Estimates, from a fitted model

# ML-estimated bandgap [electron-volts]; ML-estimated static dielectric constant
BaO₄SiSr: 6.58 14.1
La₀.₈₁Ga₀.₁₉N: 1.76 36.1
Ga2BSb3: 0.76 15.4
CuO₃Sn: 2.73 11.2
Ba₂KNb₃O₁₀: 3.28 54
Cs2PdBr4Cl2: 1.61 7.3
HfS1.65Te0.35: 1.13 28.6
Li₃O₃Sb: 3.97 8.7
As₂Br₃Zn₄: 2.25 10.6
Al₇O₁₈Se₃Si₃Sm₃: 4.55 9.5
Cu₂S₇Sm₂W: 1.50 15.4
Ca2MgZr2O6.02S0.98 (space group P-421m): 4.10 19.5
Cs₆HgS₄: 2.57 8.4
ZnIn₂Se₃.₃Te₀.₇: 1.71 10.6
BrO₃TbTe: 3.84 9.9
Al₂O₉Se₃: 5.17 7.1